# Surrogate-model predictions for materials that may not exist

With ML-r2SCAN+rVV10 with HSE06 band edges, we obtain for F at the S position in GaS (gallium(II) sulfide) in R3m (in the growth environment that most promotes this defect) (remark: further charges may be stable) a formation energy (E$_{F}$ = E$_{g}$/2) of 1.6 eV. Calculations on non-crystalline Ti-Na-Al-Nb-O (cation ratio Ti:Na:Al:Nb = 53:17:16:14) with ML-r2SCAN+rVV10 (remark: a learned potential made the glass) yield a formation energy per atom (E$_{form}$) of -3.1 eV/atom. Calculations on a crystalline Al$_{3}$Sb gate on ZrO$_{2}$, interfacial oxygen 2 nm⁻² with ML-r²SCAN (remark: a learned potential made the glass) yield an unrelaxed work of separation of 2.6 J/m². With ML-HSE06+SOC, we obtain for the junction between AlAs$_{1-x}$P$_{x}$ (x = 0.25) and GaAs$_{1-x}$P$_{x}$ (x = 0.0625) (substrate: GaAs(001)) (remark: this method failed a lab check) a conduction band offset ΔE$_{c}$ (positive if lower in AlAs$_{0.75}$P$_{0.25}$) of 0.1 eV. With ML-r2SCAN+rVV10, we obtain for the (102) surface of ZnSe$_{2}$ (zinc diselenide) in P$\bar{4}$2$_{1}$m (from the bulk band edges) an ionization potential of 5.7 eV. Calculations on MgCrSb$_{2}$O$_{7}$ in P2$_{1}$/c with ML-r2SCAN+U yield a predicted E$_{g}$ of 0.5 eV. Calculations on Ba in Ir at 700 K with ML-r²SCAN yield a GB segregation free energy of -2.7 eV. With ML-DD-RSH-CAM, we obtain for Li in an interstitial position in ordered Zr$_{0.5}$Ti$_{0.5}$O$_{2}$ in P2/c (remark: further charges may be stable) a (+/0) thermodynamic transition level above the valence band edge of 4.7 eV. Calculations on double perovskite NaHoNiWO$_{6}$ with ML-r2SCAN+U (remark: 4f levels left out) yield a predicted E$_{g}$ of 3.5 eV. With ML-r²SCAN, we obtain for PdGa$_{2}$Al$_{2}$ in I4/mmm (remark: without LO-TO splitting) a highest optical phonon frequency at Γ of 292 cm^-1. Calculations on the (0001) surface of Ga2SeTe in P321 with ML-r2SCAN+rVV10 yield an ionization potential of 5.3 eV. With ML-r2SCAN+rVV10 with HSE06 band edges, we obtain for the cubic AgCl(100)/cubic PbF$_{2}$(111) heterojunction a valence band offset ΔE$_{v}$ (positive if lower in PbF$_{2}$) of 1.6 eV.